Rough figures, taken from calculations and perturbed at random.

Density functional theory with approximate dielectric-dependent hybrid + SOC puts the barrier height for holes going from the first layer to the second layer for the interface of CaHfO3 with PbSn0.75Hf0.25O3 on CaHfO3(001) at -0.8 eV.
Note that the approximate HSE06 + SOC barrier height for holes going from the first layer to the second layer for the interface of GaAs with GaP0.125As0.875 on GaAs0.25P0.75(001) is about 0.06 eV.
In this work, the barrier height for holes going from the first layer to the second layer for the interface of AlP0.25As0.75 with GaP0.375As0.625 on GaAs(001) at the approximate HSE06 + SOC level is about -0.64 eV.
Evaluating the barrier height for holes going from the first layer to the second layer for the interface of GaAs with GaSb0.4375P0.5625 on GaAs(110) with approximate HSE06 + SOC gives about -0.20 eV.
Going by approximate HSE06 + SOC, the barrier height for holes going from the first layer to the second layer for the interface of CdTe0.875Se0.125 with Cd0.875Hg0.125Te on CdTe(001) should be about -0.26 eV.
Applied to GaAs0.875Sb0.125/AlAs on GaAs(001), approximate HSE06 + SOC gives the barrier height for holes going from the first layer to the second layer as 0.52 eV.
Using approximate HSE06 + SOC, we find that the barrier height for holes going from the first layer to the second layer for the interface of Ge0.875Si0.125 with Si0.78125Ge0.15625Sn0.0625 on Si0.25Ge0.75(001) is 0.56 eV.
Applied to KNbO3/Sr0.5Ca0.5ZrO3 on Sr0.5Ca0.5ZrO3(001), approximate dielectric-dependent hybrid + SOC gives the barrier height for holes going from the first layer to the second layer as about 0.75 eV.
Estimated barrier height for holes going from the first layer to the second layer for the interface of β-AlGaO3 with β-Ga0.5Al1.5O3 on β-Al1.5Ga0.5O3(001) (remark: this method failed a lab check: barrier for holes) (approximate dielectric-dependent hybrid + SOC): 0.14 eV.
Next is the interface of Al0.9375In0.0625As with Ga0.5625In0.4375P on GaAs(001), where approximate HSE06 + SOC puts the barrier height for holes going from the first layer to the second layer at about -0.04 eV.
For the interface of MgTe0.125S0.875 with Ge on GaAs(110), the barrier height for holes going from the first layer to the second layer at the approximate HSE06 + SOC level of theory is about -2.17 eV.
In approximate HSE06 + SOC, the barrier height for holes going from the first layer to the second layer associated with the interface of Ga0.6875In0.3125As with In0.3125Al0.5Ga0.1875As0.375P0.625 on GaAs(001) is about 0.69 eV.
With approximate dielectric-dependent hybrid + SOC, the barrier height for holes going from the first layer to the second layer for the interface of Ag0.5K0.5TaO3 with KNb0.5Ta0.5O3 on K0.5Ag0.5TaO3(001) is about 0.0 eV.
For the barrier height for holes going from the first layer to the second layer for the interface of InSb0.8125As0.1875 with Ga0.0625In0.9375Sb on In0.8125Al0.1875Sb(001) (remark: a layer has next to no gap), the approximate HSE06 + SOC value is 0.10 eV.
This section concerns the interface of Ga0.625Al0.375As with Al0.25In0.75P on GaAs(001), whose barrier height for holes going from the first layer to the second layer in approximate HSE06 + SOC is 0.35 eV.
Note on the interface of In0.875Ga0.125As0.5P0.5 with In0.875Al0.125As0.375P0.625 on GaAs0.5625Sb0.4375(110): barrier height for holes going from the first layer to the second layer with approximate HSE06 + SOC is about 0.29 eV.
